Output of a DFT surrogate

ML-DFT (r2SCAN) gives the MgCu2/Ge(111) metal-semiconductor junction an interface energy of 0.52 J/m².

ML-DFT (r2SCAN) gives the YRh2/GaN(10-10) metal-semiconductor junction an interface energy of 0.92 J/m².

ML-DFT (r2SCAN) gives the LaRh3/InAlP2(110) metal-semiconductor junction an interface energy of -0.75 J/m².

ML-DFT (r2SCAN) gives the BaSi/InAlP2(001) metal-semiconductor junction an interface energy of -0.56 J/m².

ML-DFT (r2SCAN) predicts that the MoB/ZnTe(110) metal-semiconductor junction has an interface energy of 1.93 J/m².

ML-DFT (r2SCAN) predicts that the Ti3Cu4/ZnTe(110) metal-semiconductor junction has an interface energy of 0.33 J/m².

ML-DFT (r2SCAN) predicts that the HfC/InAs(110) metal-semiconductor junction has an interface energy of 0.76 J/m².

ML-DFT (r2SCAN) gives the MgAg/β-Ga2O3(100) metal-semiconductor junction an interface energy of -3.02 J/m².

ML-DFT (r2SCAN) predicts that ZrPd3 on Ga2AsSb(110) has an interface energy of 0.78 J/m².

ML-DFT (r2SCAN) gives the YIn3/Ge(111) metal-semiconductor junction an interface energy of 0.36 J/m².

ML-DFT (r2SCAN) predicts that the RhBi/Si(001) metal-semiconductor junction, with As segregated at the interface has an interface energy of -0.39 J/m².

ML-DFT (r2SCAN) gives the MoIr3/ZnS(110) metal-semiconductor junction an interface energy of 1.93 J/m².

ML-DFT (r2SCAN) predicts that the Zr2Si/AlSb(001) metal-semiconductor junction has an interface energy of 0.71 J/m².

ML-DFT (r2SCAN) gives ErPt3 on InGaP2(110) an interface energy of 0.17 J/m².

ML-DFT (r2SCAN) predicts that the YH2/AlN(10-10) metal-semiconductor junction has an interface energy of 1.65 J/m².

ML-DFT (r2SCAN) gives Ga on AlGaAs2(110) an interface energy of 0.68 J/m².

ML-DFT (r2SCAN) gives the Zr5Si3/β-Ga2O3(100) metal-semiconductor junction an interface energy of -2.19 J/m².

ML-DFT (r2SCAN) gives the LuSi/AlP(110) metal-semiconductor junction an interface energy of 0.07 J/m².

ML-DFT (r2SCAN) gives the CoGa3/CdZnTe2(110) metal-semiconductor junction an interface energy of 0.84 J/m².

ML-DFT (r2SCAN) predicts that the CaSi/β-Ga2O3(001) metal-semiconductor junction has an interface energy of -2.96 J/m².

ML-DFT (r2SCAN) gives the YAs/AlGaN2(000-1) metal-semiconductor junction an interface energy of 1.70 J/m².

ML-DFT (r2SCAN) gives the Ag3In/c-BN(001) metal-semiconductor junction an interface energy of 4.96 J/m².

ML-DFT (r2SCAN) predicts that the ScPt/InAlP2(001) metal-semiconductor junction has an interface energy of 0.15 J/m².

ML-DFT (r2SCAN) predicts that CaSi on O-terminated diamond(111) has an interface energy of -5.90 J/m².